For the model, Ti3GaCN gets an ML-estimated shear modulus of 141 GPa.